NiCuTa2Se5 in R3 was studied in ML-r²SCAN (remark: without LO-TO splitting), where its highest Γ-point phonon frequency equals 275 cm^-1.

Within ML-r²SCAN+rVV10 with HSE06 band edges, a film of CaO(100) on cubic PbTiO3(100) is found to have a valence band offset ΔEv (positive if lower in the substrate) of -0.5 eV.

Within an ML model of a dielectric-dependent hybrid with spin–orbit coupling, the junction between LaAlxSc1−xO3 (x = 0.75) and BaSnxTi1−xO3 (x = 0.25) on a (001) LaGaO3 substrate (remark: this method failed a lab check) is found to have a conduction band offset ΔEc (positive if lower in the first layer) of -2.5 eV.

Within ML-r²SCAN, Ru3NiCo2Zr6 in C2/c is found to have a modulus of rigidity of 67 GPa.

TiN(001) on MoSi2(101) (molybdenum disilicide structure) was studied in ML-r²SCAN+rVV10 (remark: this method failed a lab check), where its work of separation W_sep equals 1.8 J/m2.

The (10-11) surface of LaBaGe6 in P-6m2 was studied in ML-RPBE, where its H adsorption energy (RPBE) equals 0.1 eV.

The neutral point defect V_C in Mo3PbB2C2 in Amm2 (C-rich) was studied in ML-r²SCAN, where its formation enthalpy equals 0.9 eV.

Within ML-HSE06, the (201) surface of CuScO(AsO4) in P21/c (from the bulk band edges) is found to have an ionization potential (IP) of 8.1 eV.